Estimates for ideal, clean interfaces

surrogate r²SCAN+rVV10 predicts that Fm-3m Co2MnSi(111) on P-3m1 Ti2O(0001) has an ideal work of separation (W_sep) of 4.88 J m⁻².
surrogate r²SCAN+rVV10 predicts that cubic copper niobium selenide (100) with a mullite-type Bi2Al4O9(001) overlayer has an ideal work of separation (W_sep) of 0.63 J m⁻².
surrogate r²SCAN+rVV10 gives hexagonal rhenium(0001) with a B2 PrMg(100) overlayer an ideal work of separation (W_sep) of 3.18 J m⁻².
surrogate r²SCAN+rVV10 gives α-Ta(110) with an orthorhombic nickel germanide (101) overlayer an ideal work of separation (W_sep) of 4.24 J m⁻².
surrogate r²SCAN+rVV10 predicts that monoclinic yttrium disilicate (010) with a cubic TbHg(111) overlayer (remark: this method failed a lab check: work of separation) has an ideal work of separation (W_sep) of 1.79 J m⁻².
surrogate r²SCAN+rVV10 predicts that Fm-3m ZrO2(111) on P-3m1 CaCd2Sb2(0001) has an ideal work of separation (W_sep) of 0.49 J m⁻².
surrogate r²SCAN+rVV10 predicts that B2 TiRe(110) with a fcc copper(111) overlayer has an ideal work of separation (W_sep) of 4.25 J m⁻².
surrogate r²SCAN+rVV10 predicts that CsCl-type SmRh(110) with a monoclinic Pt3Si(11-1) overlayer has an ideal work of separation (W_sep) of 3.3 J m⁻².
surrogate r²SCAN+rVV10 predicts that body-centered tetragonal indium(001) with a cubic Laves phase ScNi2(110) overlayer has an ideal work of separation (W_sep) of 2.87 J m⁻².
surrogate r²SCAN+rVV10 gives wurtzite-derived Zn2PN3(100) with an orthorhombic AlGaN2(100) [wurtzite (11-20)] overlayer an ideal work of separation (W_sep) of 4.17 J m⁻².
surrogate r²SCAN+rVV10 predicts that the aluminum(001)/Si-terminated pentamolybdenum trisilicide (110) interface (remark: this method has passed no lab check, and failed one on pairs that react) has a separation work of 2.14 J m⁻².
surrogate r²SCAN+rVV10 gives AlB2-type yttrium disilicide (11-20) with a rock-salt thorium monophosphide (100) overlayer an ideal work of separation (W_sep) of 1.36 J m⁻².